Within ML-r2SCAN+rVV10 with HSE06 band edges, 1L-SnSe on a Cu(111) electrode (remark: this method failed a lab check) is found to have a φBn of 0.7 eV. 1L-GeS on a Mo(111) electrode was studied in ML-r2SCAN+rVV10 with HSE06 band edges (remark: this method failed a lab check), where its φBn equals 1.1 eV. Within ML-r2SCAN+rVV10 with HSE06 band edges, 1L-SnSe2 on a TaSe2 electrode (remark: this method failed a lab check) is found to have a φBn of 0.5 eV. 1L-MoSe2 on a Ti2CCl2 electrode was studied in ML-r2SCAN+rVV10 with HSE06 band edges (remark: this method failed a lab check), where its φBn equals 0.9 eV.